Values estimated by a neural network for known or invented materials (not simulated directly)

We ran ML-r2SCAN+rVV10 with HSE06 band edges on the Ti(10-11) (P6_3/mmc)/MgS(100) (Fm-3m) interface (remark: this method failed a lab check) and found that its electron barrier is 0.4 eV.
We ran ML-r2SCAN+U and HSE06 on MgSiO3 [C222_1, No. 20] and found that its electronic permittivity is 2.3.
When the (001) surface of HfTa3C4 [C2/m] is calculated with ML-r²SCAN, the work function is 3.3 eV.
When C13H14FNO7S [P2_1, No. 4] is calculated with ML-HSE06, the predicted band gap is 4.8 eV.
When Ta3B4 on AlAs(110) is calculated with ML-r²SCAN, the interface energy is 1.8 J/m².
We ran ML-HSE06 on a Cl-on-O substitution in Ba4ZrTi3O12 [P-1, No. 2] (remark: further charges may be stable) and found that its transition level above valence band (+1/0) is 3.5 eV.
When the Mg3BeS4(221) surface [P-43m, No. 215] is calculated with ML-r2SCAN+rVV10, the ionization energy is 6.2 eV.
We ran ML-r²SCAN on a neutral O vacancy in MgTiGe3O9 [R-3, No. 148] (under oxygen-rich conditions) and found that its defect formation energy is 5.0 eV.
We ran ML-r²SCAN on Na3Zn4F12 [P-62c, No. 190] and found that its predicted band gap is 0.0 eV.
When Hf0.48Sc0.25Zr0.16Si0.11O1.875 glass is calculated with ML-r2SCAN+rVV10 (remark: a learned potential made the glass), the density is 6.8 g/cm³.
We ran ML-r²SCAN on Tl3Sn on amorphous SiO2 (remark: a learned potential made the glass; this method failed a lab check) and found that its effective work function is 3.8 eV.
We ran ML-r²SCAN on V3RhAu2Al3 [P-62m] and found that its predicted band gap is 0.0 eV.